Neural-network predictions for materials that may not exist (not simulated directly):

Crystal & Space group & Method & Remark & Result \\
\hline
amorphous Cu55Ta29Ti16 & - & ML-r2SCAN & a learned potential made the glass & formation energy per atom (E$_{form}$) 0.11 eV/atom \\
monoclinic Cs$_3$GaO$_3$ & C2/m & ML-GW (G₀W₀@r²SCAN) & - & predicted E$_g$ 4.91 eV \\
cubic NbCoRuGa & F$\bar{4}$3m & ML-r2SCAN & - & shear modulus of elasticity 86 GPa \\
triclinic Li$_2$CdHgBr$_6$ & P$\bar{1}$ & ML-r²SCAN+rVV10 & without LO-TO splitting & highest optical phonon frequency at Γ 285 cm-1 \\